| Crystal | Space group | System | Functional | Remark | Result |
|---|---|---|---|---|---|
| a-Ge22.5Sr16.3O61.2 | - | - | ML-DFT (r2SCAN) | a learned potential made the glass | estimated band gap including tail states 3.61 eV |
| GeSe2 | I41/acd | germanium-site nickel | ML-DD-RSH-CAM | further charges may be stable | charge-state transition level (1+/0) referenced to the VBM 0.09 eV |
| Cr4NbW2O14 | P42nm | - | ML-DFT (r2SCAN) | - | modulus of elasticity in shear 115 GPa |
| interface between Sc (0001) and rutile-structured GeO2 (101) | - | - | ML-r2SCAN+rVV10 with HSE06 band edges | - | n-SBH 0.39 eV |
| MnPoO3 | Ibca | (111)-oriented surface, from the bulk band edges | ML-hybrid DFT (HSE06) | - | valence band maximum below the vacuum level 5.05 eV |
| a-In14Zn9.7W7.8Mg7.4O61.2 | - | - | ML-r2SCAN+rVV10 | a learned potential made the glass | Young's modulus (Y) 90 GPa |
| Au2ZnSi | Fm-3m | (100) surface | ML-DFT (r2SCAN) | - | surface energy σ 0.54 J m⁻² |
| Nd8ScBe4Ga7O28 | P-1 | - | ML-DFT (r2SCAN) | - | effective mass of electrons 0.80 m₀ |
| Cd3SnS12 | P1 | temperature: 300 | ML-r2SCAN+rVV10 | - | Tr(κL)/3 of the isotopically pure material at 300 K (BTE, r2SCAN functional) 1.15 W m-1 K-1 |
| Ca3MoN4 | Pmc21 | - | ML-hybrid DFT (HSE06) | - | estimated VBM–CBM gap 3.51 eV |
| TaMoN contact on ZnSe (001) | - | - | ML-DFT (r2SCAN) | - | γ_int 0.06 J m⁻² |
| monolayer SnS on a CuZn (110) electrode | - | - | ML-r2SCAN+rVV10 | - | unrelaxed interfacial cleavage energy 0.82 J m⁻² |
| CuCd2BS4 | I-42m | - | ML-DFT (r2SCAN) | without LO-TO splitting | highest phonon wavenumber at q = 0 (without LO–TO splitting) 586 cm^-1 |
| crystalline Ta3HfC4 on amorphous HfSiO4 with 4.5 O/nm² between them | - | - | ML-DFT (r2SCAN) | a learned potential made the glass | work of separation with slabs frozen at the interface geometry 1.99 J m⁻² |
| CsSnICl2 | P21/m | - | ML-r2SCAN+rVV10 | - | effective mass of electrons 0.54 m₀ |
| amorphous Hf70Se19P11 oxide | - | - | ML-r2SCAN with HSE06's shift | a learned potential made the glass; this method failed a lab check | estimated Tauc gap 4.86 eV |
| NiF2 bilayer | - | - | ML-r2SCAN+rVV10 | this method failed a lab check | ideal work of separation 0.319 J m⁻² |
| Co2Sb2O7 | P-1 | (001)-oriented surface | ML-RPBE | - | RPBE adsorption energy of O 2.72 eV |
| Nb in Pd at 450 K | - | - | ML-DFT (r2SCAN) | - | grain boundary segregation free energy -0.11 eV |
| film of cubic ScSb (100) on half-Heusler VFeSb (100) | - | - | ML-r2SCAN+rVV10 with HSE06 band edges | this method failed a lab check | n-SBH 0.67 eV |
| CuAuVO5 | Cmme | (100)-oriented surface, from the bulk band edges | ML-hybrid DFT (HSE06) | - | valence band maximum below the vacuum level 7.97 eV |
| BaAg2GeTe3S | P21/c | - | ML-r2SCAN+rVV10 | - | hole effective mass 0.45 m₀ |
| Ca3AgZn8 | R-3m | - | ML-DFT (r2SCAN) | - | estimated VBM–CBM gap 0.00 eV |
| Rh2B2Zn | I4/mmm | (001) surface | an ML model of the study of adsorption in HSE06 (starting from r2SCAN's structures) | - | E_ads of H2O (HSE06) -0.49 eV |